PdCoO2(01-12) (R-3m) on CdSe(100) (F-43m); ML-r²SCAN+rVV10; shortest distance across: 2.25 Å
MgS(100) (Fm-3m) on Th3N4(0001) (R-3m); ML-r²SCAN+rVV10; shortest distance across: 2.13 Å
InGaN2(100) (Pmc2_1) [wurtzite (11-20)] on KH(110) (Fm-3m); ML-r²SCAN+rVV10; shortest distance across: 1.77 Å
NbN(10-10) (P-6m2) on Ba2SnO4(001) (I4/mmm); ML-r²SCAN+rVV10; shortest distance across: 2.51 Å
Cmcm NaAlF4(010) on Pnma SrZrO3(001); ML-r²SCAN+rVV10; shortest distance across: 2.21 Å
Ag3Sn(100) (Pmmn) on KLaO2(10-14) (R-3m); ML-r²SCAN+rVV10; shortest distance across: 2.19 Å
P42/mnm GeO2(100) on P4/nmm LiOH(001); ML-r²SCAN+rVV10; shortest distance across: 2.05 Å
AgGaTe2(110) (I-42d) on Bi12SiO20(110) (I23); ML-r²SCAN+rVV10; shortest distance across: 1.89 Å